Estimates, from a fitted model

# ML-estimated Debye θ [kelvin]; ML-estimated enthalpy of formation from the elements [eV/atom]; ML-estimated mean atomic volume [Å³/atom]
Lu1 Os3 Si2 | 320 -0.54 15.28
Cs1 O13 V6 | 430 -2.50 12.58
AlSn2Ni5 | 340 -0.39 13.54
InSe3 (Cmcm) | 160 -0.40 27.0
Sr2 Yb1 | 130 -0.04 49.9
HfNSi | 510 -1.27 13.14
La1 Ni1 Si3 | 440 -0.69 17.35
Ga1 Sb3 Zr2 | 330 -0.69 22.6
La5CuHo3 | 150 -0.09 32.5
Bi2 Eu1 Pd1 | 150 -0.73 26.2
K1 Ni2 P2 | 280 -0.58 18.52
Rh1 Sb1 Sc1 | 280 -1.03 18.68
Ge1 Hg1 Rb2 S1 Se3 | 150 -0.84 29.6
Ca1 In12 Os4 | 240 -0.13 21.9
Fe0.74Ni0.26 (#225) | 410 -0.01 12.08
PtSb1.13Sn0.87 (#58) | 250 -0.49 22.5
La2 Ni2 Si1 | 230 -0.57 21.0
Al5 O12 Pr3 | 620 -3.61 11.54
B2 Co2 Rh1 Y1 | 570 -0.58 11.67
Mg0.0297Pt0.9603Te0.4Ge0.61 | 190 -0.43 18.86
Ge3 La1 Pt1 | 280 -0.79 20.0
Cd0.85Mg0.15Pd1.25Sb (#216) | 210 -0.48 20.2
Ce1 K1 Se8 Sn3 | 170 -0.89 28.8
Pb1.1Bi0.9Ni | 160 -0.03 22.9